Calculated results with some random noise added

crystal & space group & system & method & remark & result \\
\hline
GaP & - & V$_{\mathrm{Ga}}$-Mg$_{\mathrm{Ga}}$ & approximate HSE06 & Mg_Ga–v_Ga can rearrange into a lower defect; v_Ga can rearrange into a lower defect & binding energy ((Mg$_{\mathrm{Ga}}$–V$_{\mathrm{Ga}}$)′′′′ formed from Mg$_{\mathrm{Ga}}$′ + V$_{\mathrm{Ga}}$′′′, positive if bound) -1.09 eV \\
cubic Y$_{2}$O$_{3}$ & Ia-3 & Si$_{\mathrm{Y}}$-F$_{\mathrm{O}}$ & approximate HSE06 & - & binding energy ((F$_{\mathrm{O}}$–Si$_{\mathrm{Y}}$)$^{••}$ formed from F$_{\mathrm{O}}^{•}$ + Si$_{\mathrm{Y}}^{•}$, positive if bound) 0.35 eV \\
β-Ga$_{2}$O$_{3}$ & C2/m & migration of the aluminum interstitial, 3+ charge state & approximate r²SCAN & - & E$_{m}$ along [0 0 1] 0.77 eV \\
h-BN & P6$_{3}$/mmc & V$_{\mathrm{B}}$-O$_{\mathrm{N}}$ & approximate HSE06 & v_B can rearrange into a lower defect & binding energy ((O$_{\mathrm{N}}$–V$_{\mathrm{B}}$)′ formed from O$_{\mathrm{N}}^{•}$ + V$_{\mathrm{B}}$′′, positive if bound) 5.1 eV \\
GaSb & - & migration of the beryllium interstitial, 2+ charge state & approximate r²SCAN & r2SCAN's barrier changed by +0.40 eV from the smaller supercell to the larger, so it may not be converged in the cell's size & migration barrier for 3D diffusion 0.37 eV \\
monoclinic HfO2 & P21/c & Ca on Hf's site next to In on Hf's site & approximate HSE06 & - & binding energy ((Ca$_{\mathrm{Hf}}$–In$_{\mathrm{Hf}}$)′′′ formed from Ca$_{\mathrm{Hf}}$′′ + In$_{\mathrm{Hf}}$′, positive if bound) -0.53 eV \\
sapphire (Al$_{2}$O$_{3}$) & - & Zn$_{\mathrm{Al}}$-F$_{\mathrm{O}}$ & approximate HSE06 & - & binding energy (neutral defects, positive if bound) 7.79 eV \\
monoclinic InGaZnO$_{4}$ & P2/m & H$_{\mathrm{i}}$-W$_{\mathrm{In}}$, ordered alloy structure & approximate HSE06 & - & binding energy ((W$_{\mathrm{In}}$–H$_{\mathrm{i}}$)$^{•••}$ formed from W$_{\mathrm{In}}^{••}$ + H$_{\mathrm{i}}^{•}$, positive if bound) -0.4 eV \\
Si & - & Te$_{\mathrm{Si}}$-Al$_{\mathrm{Si}}$ & approximate HSE06 & - & E(0/+1) - E$_{VBM}$ 0.75 eV \\
4H-SiC & - & V$_{\mathrm{Si}}$-Mg$_{\mathrm{Si}}$ & approximate HSE06 & Mg_Si–v_Si(-2) can rearrange into a lower defect; Mg_Si–v_Si can rearrange into a lower defect; v_Si can rearrange into a lower defect & binding energy ((Mg$_{\mathrm{Si}}$–V$_{\mathrm{Si}}$)′′ formed from Mg$_{\mathrm{Si}}$′′ + V$_{\mathrm{Si}}^{×}$, positive if bound) -0.3 eV \\
α-quartz SiO$_{2}$ & P3$_{2}$21 & S$_{\mathrm{O}}$-Ge$_{\mathrm{Si}}$ & approximate HSE06 & - & binding energy (Fermi energy at mid-gap, positive if bound) 0.58 eV \\
wurtzite BeO & P6$_{3}$mc & V$_{\mathrm{O}}$-B$_{\mathrm{Be}}$ & approximate HSE06 & B_Be–v_O can rearrange into a lower defect & binding energy ((B$_{\mathrm{Be}}$–V$_{\mathrm{O}}$)$^{•}$ formed from B$_{\mathrm{Be}}^{•}$ + V$_{\mathrm{O}}^{×}$, positive if bound) 0.01 eV \\
Al & - & aluminum-vacancy-assisted migration of aluminum-site manganese & approximate r²SCAN & - & migration barrier for 3D diffusion 0.96 eV \\
monoclinic ZrO$_{2}$ & P2$_{1}$/c & Mg$_{\mathrm{Zr}}$-Al$_{\mathrm{Zr}}$ & approximate HSE06 & the host may rearrange around Al_Zr–Mg_Zr(-1) & binding energy ((Al$_{\mathrm{Zr}}$–Mg$_{\mathrm{Zr}}$)′ formed from Al$_{\mathrm{Zr}}$′ + Mg$_{\mathrm{Zr}}^{×}$, positive if bound) 0.82 eV \\
C & Fd-3m & Sn migration by the interstitial mechanism, diamond-cubic, charge +2 & approximate r²SCAN & r2SCAN's barrier changed by -0.55 eV from the smaller supercell to the larger, so it may not be converged in the cell's size; In r2SCAN a form with the displaced host atom further from the guest, or the host further rearranged, lies up to 0.5 eV below the lowest compact form & migration barrier for 3D diffusion 4.46 eV \\
AlN & - & N$_{\mathrm{i}}$-Ge$_{\mathrm{Al}}$ & approximate HSE06 & - & binding energy (Fermi energy at the valence band edge, positive if bound) -1.85 eV \\
hexagonal La2O3 & P-3m1 & Hf on La's site next to Zr on La's site & approximate HSE06 & - & binding energy (Fermi energy at the conduction band edge, positive if bound) -0.13 eV \\
zinc-blende Si$_{0.5}$Ge$_{0.5}$ & - & Sb$_{\mathrm{Si}}$-P$_{\mathrm{Ge}}$, ordered alloy structure & approximate HSE06 & - & binding energy (neutral defects, positive if bound) 0.88 eV \\
rhombohedral LiTaO$_{3}$ & R3c & migration of the copper interstitial, 2+ charge state, unpaired electrons: 1 & approximate r²SCAN & - & migration barrier in the (0 0 1) plane 0.81 eV \\
α-quartz GeO$_{2}$ & P3$_{1}$21 & N$_{\mathrm{O}}$-Al$_{\mathrm{Ge}}$ & approximate HSE06 & - & binding energy ((Al$_{\mathrm{Ge}}$–N$_{\mathrm{O}}$)′′ formed from Al$_{\mathrm{Ge}}$′ + N$_{\mathrm{O}}$′, positive if bound) -1.38 eV \\
diamond-cubic Ge & Fd-3m & Ga on Ge's site next to Si on Ge's site & approximate HSE06 & - & binding energy ((Ga$_{\mathrm{Ge}}$–Si$_{\mathrm{Ge}}$)′ formed from Ga$_{\mathrm{Ge}}$′ + Si$_{\mathrm{Ge}}^{×}$, positive if bound) 0.06 eV \\
2H-WSe$_{2}$ & - & O$_{\mathrm{Se}}$-Nb$_{\mathrm{W}}$ & approximate HSE06 & - & E(−1/0) - E$_{VBM}$ 0.68 eV \\
rutile SnO$_{2}$ & P4$_{2}$/mnm & V$_{\mathrm{O}}$-Sb$_{\mathrm{Sn}}$ & approximate HSE06 & - & binding energy ((Sb$_{\mathrm{Sn}}$–V$_{\mathrm{O}}$)$^{•}$ formed from Sb$_{\mathrm{Sn}}^{•}$ + V$_{\mathrm{O}}^{×}$, positive if bound) 0.65 eV \\
zinc-blende ZnS & F-43m & migration of the lanthanum interstitial, 3+ charge state & approximate HSE06 & - & migration barrier for 3D diffusion 0.87 eV \\
sinoite (Si$_{2}$N$_{2}$O) & - & V$_{\mathrm{O}}$-F$_{\mathrm{O}}$ & approximate HSE06 & - & binding energy ((F$_{\mathrm{O}}$–V$_{\mathrm{O}}$)′′ formed from F$_{\mathrm{O}}$′ + V$_{\mathrm{O}}$′, positive if bound) 0.52 eV \\
cubic Sc$_{2}$O$_{3}$ & Ia-3 & V$_{\mathrm{Sc}}$-F$_{\mathrm{O}}$ & approximate HSE06 & - & binding energy (Fermi energy at mid-gap, positive if bound) 1.54 eV \\
ZnSe & - & selenium-vacancy-assisted migration of selenium-site nitrogen, 1- charge state & approximate HSE06 & - & migration barrier for 3D diffusion 3.02 eV \\
monoclinic ordered Hf$_{0.5}$Zr$_{0.5}$O$_{2}$ & Pc & V$_{\mathrm{O}}$-N$_{\mathrm{O}}$, ordered alloy structure & approximate HSE06 & a level of N_O–v_O may be missing & E(−1/0) - E$_{VBM}$ 4.45 eV \\
ZnTe & - & migration of the arsenic interstitial, 1+ charge state & approximate r²SCAN & - & migration barrier for 3D diffusion 1.34 eV \\
α-SnO & P4/nmm & H$_{\mathrm{i}}$-H$_{\mathrm{i}}$ & approximate HSE06 & - & binding energy (Fermi energy at mid-gap, positive if bound) 0.51 eV \\
CaF2 & Fm-3m & Cl migration by the vacancy mechanism, fluorite-type, on F's site, paired with a vacancy of F, charge +1 & approximate r²SCAN & - & migration barrier for 3D diffusion 0.66 eV \\